# Predictions of a model fitted to DFT for possibly hypothetical materials (not calculations)

P2₁/m TaSe₃(101̄)/P3̄m1 HfS₂(0001) / ML-r2SCAN+rVV10 (remark: this method failed a lab check) / work per unit area to separate the interface into two free surfaces: 0.22 J/m2
KCuZnF₆ (space group Imma) / ML-DFT (r2SCAN) / estimated band gap Eg: 1.03 eV
Zr₆NiAs₂ (space group P6̄2m) / ML-DFT (r2SCAN) / enthalpy of formation: -0.80 eV atom⁻¹
Ti₂CuSb₃ (space group P4̄m2) / ML-DFT-PBEsol / estimated band gap Eg: 0.00 eV
Zn3SeS2 (space group Imm2), Zn vacancy / ML-r2SCAN with HSE06 band edges (remark: further charges may be stable) / (+/0) level relative to the valence band maximum: 0.22 eV
HfY9Zn2 (space group P4/mmm), (001) surface / ML-RPBE / RPBE ΔE_ads(*N): -3.06 eV
Ba₈ZrSn₇O₂₄ (space group I4mm) / ML-r2SCANh (remark: without LO-TO splitting) / maximum zone-center phonon frequency (no LO-TO splitting): 771 cm-1
Zr4Nb3Pb (space group Im-3m), neutral Zr vacancy, Zr-rich / ML-DFT (r2SCAN) / defect formation enthalpy ΔHf: 1.67 eV